Estimates for ideal, clean interfaces

ML-predicted r2SCAN+rVV10 run on rhombohedral PtCoO2(0001) deposited on TiSi2(111) [Fddd] finished: work of separation = 5.38 J/m²
ML-predicted r2SCAN+rVV10 run on cubic V3Si(110) deposited on cubic Pt(110) finished: work of separation = 6.98 J/m²